Rough figures, taken from calculations and perturbed at random.

Evaluating the metastable (0/-) defect level above the top of the valence band for a defect pair of germanium replacing gallium and an oxygen self-interstitial in monoclinic Ga<sub>2</sub>O<sub>3</sub> with approximate HSE06 hybrid DFT gives about 2.04 eV.
Evaluating the metastable (+/0) defect level above the top of the valence band for Cl on O's site next to Cl on O's site in α-Al2O3 (R-3c) with approximate HSE06 hybrid DFT gives 7.40 eV.
If approximate HSE06 hybrid DFT is used for a defect pair of carbon replacing nitrogen and a missing boron atom in hexagonal BN (remark: C_N–v_B(+1) can rearrange into a lower defect; C_N–v_B(0) can rearrange into a lower defect; C_N–v_B can rearrange into a lower defect), the resulting metastable (+/0) defect level above the top of the valence band is about 2.78 eV.
With approximate HSE06 hybrid DFT, the metastable (5+/4+) defect level above the top of the valence band for a defect pair of fluorine replacing oxygen and nitrogen replacing oxygen in rutile SnO<sub>2</sub> (P4<sub>2</sub>/mnm, tetragonal) (remark: F_O–N_O(+5) may not be converged; the host may rearrange around F_O–N_O(+5)) is about 0.9 eV.
According to approximate HSE06 hybrid DFT, the metastable (-/2-) defect level above the top of the valence band for a defect pair of indium replacing tin and a missing tin atom in romarchite (SnO) equals 0.05 eV.
What does approximate HSE06 hybrid DFT give for the metastable (-/2-) defect level above the top of the valence band of a defect pair of nitrogen replacing oxygen and a hydrogen interstitial in baddeleyite (ZrO<sub>2</sub>)? about 3.83 eV.
The metastable (-/2-) defect level above the top of the valence band obtained with approximate r2SCAN meta-GGA for a defect pair of nitrogen replacing oxygen and scandium replacing hafnium in m-HfO<sub>2</sub> is 0.9 eV.
When C on O's site next to S on O's site in monoclinic HfO2 (P21/c) (remark: the host may rearrange around C_O–S_O(+8); C_O–S_O(+8) may not be converged; a level of C_O–S_O may be missing) is treated with approximate r2SCAN meta-GGA, the metastable (8+/7+) defect level above the top of the valence band is -0.1 eV.
For reference, the approximate r2SCAN meta-GGA metastable (+/0) defect level above the top of the valence band for a defect pair of a missing nitrogen atom and a hydrogen interstitial in GaN is about 1.08 eV.
For the metastable (3+/2+) defect level above the top of the valence band of a defect pair of fluorine replacing oxygen and nitrogen replacing oxygen in ferroelectric orthorhombic HfO<sub>2</sub>, approximate PBE0 yields about 1.7 eV.
